Surrogate-model predictions

At the estimated r2SCAN level, Ta_i(0) in SiC (3C) shows a migration enthalpy of 1.59 eV.
According to estimated HSE06, Nb occupying one Hf site adjacent to Ti substituting for Hf in monoclinic HfO2 (P21/c) has a pair binding energy at total charge -2 of -0.17 eV.